Surrogate-model predictions

Fd-3m LaNi2(110) on Cmc21 Si2N2O(110) by estimated r2SCAN+rVV10 (remark: this method failed a lab check: work of separation) => work of separation 2.86 J/m²
P-3m1 HfSe2(0001) on F-43m InSb(110) by estimated r2SCAN+rVV10 => work of separation 0.21 J/m²
C2/m TaTe2(20-1)/Pbam Ru5Si3(010) stack by estimated r2SCAN+rVV10 => work of separation 1.39 J/m²
Fm-3m Ag(111)/P63/mmc MoSe2(0001) stack by estimated r2SCAN+rVV10 (remark: this method failed a lab check: work of separation) => work of separation 0.78 J/m²